Ac4PdSe3 (No. 65), neutral vacancy on the Ac sublattice (VAc), at the Ac-rich extreme
functional: ML-r2SCAN+rVV10
defect formation enthalpy ΔH_f: 2.3 eV

Pa2U2Hf5P10 (No. 2)
functional: ML-LDA
bulk modulus B: 139 GPa

Zr4Sc2Al4Ga3Pt5 (No. 15)
functional: ML-r²SCAN
plasma frequency: 2.2 eV

Ag2HgSiTeSe3 (No. 8), vacancy-mediated Ag self-diffusion, ion charge: 1, path: the easiest
functional: ML-HSE06 on a learned potential's paths
diffusion energy barrier: 0.4 eV

BaTi2ZnO8 (P-1)
functional: ML-r²SCAN
remark: without LO-TO splitting
highest-frequency Γ mode without LO–TO splitting: 1053 cm-1

(001) Ca4NiSn3 surface (No. 123)
functional: ML-r²SCAN
work function: 3.4 eV

Sc(10-10)/ML InSe junction
functional: ML-r2SCAN+rVV10
ideal work of separation (unrelaxed): 5.9 J/m2

Li3CaYGeN4 (C2/m)
functional: ML-DD-r2SCANH with spin-orbit coupling
estimated bandgap energy: 3.8 eV